Task: estimate the ML-r2SCAN+U and HSE06 result for Mg(BF₄)F (C2/c).
Answer: sub-bandgap reflectance 0.024

Task: estimate the ML-r2SCAN+rVV10 result for the (101) surface of Ba₂SiS₄ (Pnma).
Answer: energy of filled surface states above the top of the valence band 0.6 eV

Task: estimate the ML-r2SCAN result for CoHf3 (Cmcm).
Answer: cohesive energy 6.1 eV/atom

Task: estimate the ML-r2SCAN result for Nb₃MgO (Pm3̄m).
Answer: volume per atom 15 Å3/atom

Task: estimate the ML-r2SCAN result for Ba₂AgAl₇ (P4̄m2).
Answer: CIELAB lightness L* 82

Q: What does ML-r2SCAN give for Ca₂MgCu₃ (P6₃/mmc)?
A: The CIELAB lightness L* is 89.

Task: estimate the ML-r2SCAN result for Ni₃ZnAl₃Si₂ (P6̄2m).
Answer: ħω_p (intraband, unscreened) 5.2 eV

Q: What does ML-r2SCAN give for CaPdSe₅ (I4̄m2)?
A: The bulk modulus of elasticity is 39 GPa.

Q: What does ML-r2SCAN+U give for V₂Co₂PO₉ (C2/c)?
A: The net magnetic moment μ is 0.00 Bohr magnetons per atom.

Q: What does ML-r2SCAN+rVV10 give for Ba₂BiTe₃ (Immm)?
A: The SOC-corrected cohesive energy is 3.6 eV/atom.

Q: What does ML-LDA give for LaMoN₃ (C2/c)?
A: The estimated Eg (direct) is 2.2 eV.

Task: estimate the ML-r2SCAN with spin–orbit coupling result for Na₂CaP₄O₁₂ (Cc).
Answer: r2SCAN-calculated gap including spin-orbit effects 6.3 eV

Task: estimate the ML-r2SCAN result for HfZr7N4F4 (C2/m).
Answer: ε″ (interband, 5 eV) 4.4

Q: What does ML-r2SCAN give for KCdZn₂(ScO₃)₂F (P3̄1c) (absolute temperature 300 K)?
A: The κ_lat (c axis) is 2.0 W/m-K.

Q: What does ML-r2SCAN+rVV10 give for NbS4 (P-1)?
A: The ρ is 3.3 g/cm³.

Q: What does ML-r2SCAN give for MgSb₄Te₇ (P3̄m1)?
A: The band gap Eg neglecting spin-orbit coupling (r2SCAN) is 0.4 eV.